Machine-learning estimates, not calculations

Crystal, Symmetry, System, Theory, Result
fluorite CaF2, -, one Zn atom in place of a host Ca atom with the Sn-on-Ca substitution as its nearest neighbour, ML-HSE06, binding energy (attraction positive) for Sn_Ca(0) + Zn_Ca(-2) → Sn_Ca–Zn_Ca(-2) 0.85 eV
beta-Ga2O3, C2/m, Na_Ga-W_Ga complex, estimated HSE06, "complex binding energy, Na_Ga(-2) + W_Ga(+2) → Na_Ga–W_Ga(0) 1.76 eV"
zinc-blende GaSb, -, nearest-neighbor pair of iron at a gallium site and an aluminum atom occupying a gallium site, ML-HSE06, charge-neutral pair binding energy 0.01 eV
polar orthorhombic HfO2, -, nearest-neighbor pair of Si at a Hf site and substitutional Ba on the Hf sublattice, ML-HSE06, binding energy (positive if they attract) (Ba_Hf(0) + Si_Hf(0) → Ba_Hf–Si_Hf(0)) 1.92 eV